ML-r2SCAN predicts that a neutral Fe monovacancy (V_Fe) in orthorhombic Fe3InAl2 (P21212) (Fe-rich) has a formation enthalpy of 0.74 eV. ML-r2SCAN gives a neutral Zn monovacancy (V_Zn) in orthorhombic Sr3Zn2Al (Pnma) (Zn-rich) a formation enthalpy of 0.67 eV.